Rough figures, taken from calculations and perturbed at random

- polar orthorhombic HfO2, nearest-neighbor pair of Ti on the Hf site and a C_O substitution: approximate HSE06 energy of the -2/-3 transition above the valence band top 5.22 eV
- α-Al2O3, Ti atom occupying an Al site beside C at an Al site: approximate HSE06 (remark: C_Al–Ti_Al(0) has rearranged away from the named sites) binding energy (positive if they attract) (between neutral defects) 1.35 eV
- α-quartz SiO2, hafnium in place of one silicon atom next to a V_O vacancy: approximate HSE06 energy lowering upon pairing, Hf_Si(0) + v_O(-1) → Hf_Si–v_O(-1) 1.02 eV